{"compound": "monoclinic Cs2In2Si4TeO14", "space_group": "Cm", "method": "ML-r2SCAN", "high-frequency relative permittivity": 3.01}
{"compound": "Mg3HgCd2Sb12", "space_group": "C2", "method": "ML-r2SCAN and r2SCAN+rVV10", "high-frequency relative permittivity": 13.9}